ML estimates for real and hypothetical materials (not first-principles results):

Crystal  Symmetry  Case  Method  Remark  Result
trigonal LaSiSbO₆  P312  -  ML-r²SCAN  -  ab-plane effective electron mass 0.61 mₑ
monoclinic ScSb₃S₆  P2₁/m  T/K = 300  ML-r2SCAN+rVV10  -  median heat-carrier speed 1.89 km/s
La4Pt3  R-3c  -  ML-r²SCAN  -  volume per atom 29.2 Å³/atom
a-La₀.₂₇B₀.₆₄H₀.₀₉ (2.381 g/cc)  -  -  ML-r2SCAN+rVV10  a learned potential made the glass; the potential biases the coordination  mean coordination 6.4
La2SiP3IrPd3  P63/mmc  -  ML-r²SCAN  -  K/μ 2.63
Ca3Mn2O4Cl2  I4/mmm  -  ML-r2SCAN+U  -  predicted lowest direct bandgap 3.10 eV
triclinic Cs₄LaCo₃Sn₂F₁₇  P1̄  -  ML-r2SCAN+U  -  crystallographic density Dx 4.72 g/cc
tetragonal BaMgIrTi₂  P4/mmm  -  ML-r²SCAN  -  K/μ 1.92